Estimates, from a fitted model

For each compound: ML-estimated Debye temperature θ_D [kelvin]; ML-estimated modulus of compression [GPa]
Fe<sub>4</sub>GdSn<sub>8</sub>: 288 91
Mn<sub>1.3</sub>Sn<sub>2.7</sub>: 260 60
Au<sub>3</sub>In<sub>4</sub>Pd<sub>6</sub>Yb<sub>2</sub>: 188 125
Au<sub>0.63</sub>Pd<sub>0.37</sub>Te<sub>2</sub> [P-3m1]: 180 52
CaNiO<sub>5</sub>Y<sub>2</sub>: 447 143
NbV<sub>0.02</sub>Cr<sub>1.98</sub>: 454 230
CeKO<sub>6</sub>P<sub>2</sub>: 361 48.7
Hf<sub>0.06</sub>Ti<sub>1.02</sub>Nb<sub>0.9</sub>Cr<sub>4.02</sub> [Fd-3m]: 474 205
Y2CaAu4: 179 87
Ca<sub>2</sub>N<sub>5</sub>Pd<sub>6</sub>: 348 163
B<sub>3</sub>Nb<sub>7</sub>: 561 235
NiSb<sub>3</sub>Si<sub>2</sub>: 289 78
ordered In<sub>0.875</sub>Ga<sub>0.125</sub>Sb: 211 48.4
NiPtSm: 252 135
LiAlSn: 373 47.5
CuPTi: 456 140
KNiTe: 186 31.3
Al<sub>9</sub>Fe<sub>2</sub>Sr: 449 82
As<sub>3</sub>EuNi: 250 69
LaPdSb: 225 77
Al<sub>0.93</sub>Cr<sub>0.07</sub>: 484 85
Li<sub>2</sub>SnY: 321 50.1
Ge<sub>0.09</sub>Sn<sub>0.91</sub>Te: 194 37.5
Ca0.13Sr0.87Pd3P: 229 107